ML-r2SCAN+rVV10 with HSE06 band edges gives NbO(110) (Pm-3m)/MoSe2(0001) (P63/mmc) (remark: this method failed a lab check) a Schottky barrier Φn of 0.33 eV.

ML-r2SCAN+rVV10 with HSE06 band edges gives RuAl(110) (Pm-3m)/KPrTe2(10-14) (R-3m), fit 2 (remark: this method failed a lab check; 4f levels left out) a Schottky barrier Φn of 0.50 eV.